| compound | space group | case | method | remark | result |
|---|---|---|---|---|---|
| Co3Ni20B6 | Fm-3m | - | ML-DFT (r2SCAN) | - | interband ε2 (3 eV) 11.9 |
| CaCu6Ag4 | P-6m2 | - | ML-DFT (r2SCAN) | - | width of hyperbolic range 0.000 eV |
| Ti8Co5 | P321 | - | ML-DFT (r2SCAN) | - | vibrational free energy (100 K) 34.2 meV/atom |
| In2SnS4 | Pnma | In-on-Sn antisite | ML-r2SCAN with HSE06 band edges | further charges may be stable | transition level below conduction band (0/-1) 0.50 eV |